KRbSnTe3 (space group P-1) by ML-r2SCAN+rVV10 → average electron effective mass 0.78 m0
NH4NaSO4 (space group Pna21) by ML-r2SCAN → average electron effective mass 0.54 m0
BBO (space group P63) by ML-r2SCAN → average electron effective mass 0.77 m0
Tl2GeBr4 (space group C2/m) by ML-r2SCAN+rVV10 → average electron effective mass 0.36 m0